Within ML-PBEsol+U, Mg1 O6 U1 Y2 (P2_1/c) (remark: without LO-TO splitting) is found to have a top optical phonon of 627 cm⁻¹.
Within ML-r2SCAN+rVV10, Ge3 N4 Na1 (Aea2) is found to have an estimated band gap of 2.87 eV.
Al0.8125Ga0.1875Sb/In0.5Al0.5As on InP(001) was studied in ML-HSE06+SOC (remark: this method failed a lab check), where its hole barrier from the first layer into the second equals 0.83 eV.
Fm-3m Ar(110) on P21/c HfO2(10-1) was studied in ML-r2SCAN+rVV10 (remark: this method failed a lab check), where its work of separation equals 0.18 J/m².
Within ML-r2SCAN+rVV10 with HSE06 band edges, YF3(111) with a Cd(0001) overlayer is found to have an electron barrier of 3.86 eV.
Within ML-r2SCAN+rVV10, 62.1HfO2·23.4La2O3·14.5Al2O3 glass (remark: a learned potential made the glass) is found to have a Young's modulus of 113 GPa.
The platinum–nickel anti-site defect pair in Ge1 Ni2 Pt5 (Pbam) (charge: 0) was studied in ML-r²SCAN, where its energy to exchange two nearby atoms equals 0.20 eV.
Ca2 Ir4 Mn6 Zn7 (P-42m) was studied in ML-r²SCAN, where its shear modulus equals 43.7 GPa.